a-Ge₀.₄B₀.₄Si₀.₂Ox; ML-r²SCAN+rVV10 (remark: a learned potential made the glass); energy of formation: -2.27 eV/atom
a-Se₀.₄₆Al₀.₄As₀.₁₄; ML-r²SCAN+rVV10 (remark: a learned potential made the glass); energy of formation: -0.77 eV/atom
amorphous Y52Ta26La22 oxide; ML-r²SCAN+rVV10 (remark: a learned potential made the glass); energy of formation: -3.64 eV/atom
a-Al₀.₆₉Si₀.₂₁Ba₀.₁Ox; ML-r²SCAN+rVV10 (remark: a learned potential made the glass); energy of formation: -3.19 eV/atom
a-Al₀.₆₃Hf₀.₂₇Ti₀.₁Ox; ML-r²SCAN+rVV10 (remark: a learned potential made the glass); energy of formation: -3.39 eV/atom
a-Ge₀.₅₅Ti₀.₂₂Nb₀.₁₃Si₀.₁Ox; ML-r²SCAN+rVV10 (remark: a learned potential made the glass); energy of formation: -2.32 eV/atom
a-Ge₀.₇₈Nb₀.₂₂Ox; ML-r²SCAN+rVV10 (remark: a learned potential made the glass); energy of formation: -1.99 eV/atom
amorphous Hf76Zn20Sn4 oxide; ML-r²SCAN+rVV10 (remark: a learned potential made the glass); energy of formation: -3.33 eV/atom
a-Nb₀.₆₁Te₀.₁₆Al₀.₁₂Pb₀.₁₁Ox; ML-r²SCAN+rVV10 (remark: a learned potential made the glass); energy of formation: -2.53 eV/atom
a-B₀.₈₃Si₀.₁₇Ox; ML-r²SCAN+rVV10 (remark: a learned potential made the glass); energy of formation: -2.62 eV/atom
a-Te₀.₇₁Ge₀.₂₄Si₀.₀₅; ML-r²SCAN+rVV10 (remark: a learned potential made the glass); energy of formation: 0.06 eV/atom
amorphous Ge58Si20Ti11Ga11 oxide; ML-r²SCAN+rVV10 (remark: a learned potential made the glass); energy of formation: -2.14 eV/atom